According to ML-HSE06+SOC, the Ge0.96875Sn0.03125/Ge heterojunction on Si0.03125Ge0.84375Sn0.125(001) (remark: this method failed a lab check) has a CBO (Ge − Ge0.96875Sn0.03125) of 0.07 eV.